| crystal | symmetry | functional | result |
|---|---|---|---|
| La4Fe3IrSi4 | P-4m2 | ML-DFT (r2SCAN) | plasma frequency 1.67 eV |
| Zr3In | No. 123 | ML-r2SCAN, quasi-harmonic to first order | average linear CTE at room temperature (r2SCAN) 8.4 10⁻⁶/K |